Machine-learning estimates, not calculations

Pnma TiSi(110) on P4/mmm CuAu(001) by ML-r2SCAN+rVV10 → work of separation 3.42 J/m²
VRh<sub>3</sub> (111) deposited on SrMg<sub>2</sub>As<sub>2</sub> (0001) by ML-r2SCAN+rVV10 (remark: this method failed a lab check: work of separation) → work of separation 1.94 J/m²
SrNbO<sub>3</sub> (101) deposited on LaMg (100) by ML-r2SCAN+rVV10 → work of separation 2.89 J/m²
Si (110) deposited on SrTiO<sub>3</sub> (100) by ML-r2SCAN+rVV10 → work of separation 1.52 J/m²
Cu (110) deposited on TmIn<sub>3</sub> (110) by ML-r2SCAN+rVV10 → work of separation 2.55 J/m²
Fm-3m LaBi(100) on I4/mmm Ba4Sb2O(001) by ML-r2SCAN+rVV10 (remark: this method failed a lab check: work of separation) → work of separation 0.45 J/m²
TaGe<sub>2</sub> (10-11) deposited on TaO<sub>2</sub> (100) by ML-r2SCAN+rVV10 → work of separation 1.54 J/m²
Fm-3m InTe(111) on Pm-3m BaMoO3(111) by ML-r2SCAN+rVV10 → work of separation 1.83 J/m²